# Predictions of a model fitted to DFT for real and hypothetical materials

When tetragonal Mn$_9$Bi$_2$Sb$_2$Pd$_3$ (P4/mmm) is calculated with ML-r²SCAN (remark: without LO-TO splitting), the highest zone-center phonon is 222 cm⁻¹. When orthorhombic Ag$_2$CuZn$_3$K$_3$Te$_6$ (Pnma) is calculated with ML-r2SCAN+rVV10 (remark: without LO-TO splitting), the highest zone-center phonon is 209 cm⁻¹. When triclinic C$_4$H$_7$OS (P$\bar{1}$) is calculated with ML-r2SCAN+rVV10 (remark: without LO-TO splitting), the highest zone-center phonon is 3141 cm⁻¹. When orthorhombic Ag$_3$PSe$_4$ (Pmn2$_1$) is calculated with ML-r²SCAN (remark: without LO-TO splitting), the highest zone-center phonon is 411 cm⁻¹.